Machine-learning estimates for known or invented materials (not first-principles results)

When Al3Sc(111) in contact with Sr-terminated SrHfO3(101) is calculated with ML-r2SCAN+rVV10 (remark: this method failed a lab check), the interfacial work of separation is 1.1 J/m2. When Mn2Au(110) (I4/mmm) on MoS2(0001) (P63/mmc) is calculated with ML-r2SCAN+rVV10 with HSE06 band edges (remark: this method failed a lab check), the electron injection barrier is 0.5 eV. When CaMnP2 [P4/nmm] is calculated with ML-r²SCAN, the E_f is -0.9 eV/atom. We ran ML-r2SCAN+rVV10 on AlBiSe [P21/m, monoclinic] (calculated at 300 K) and found that its lattice thermal conductivity κ_pure of isotopically pure material is 3 W/m-K.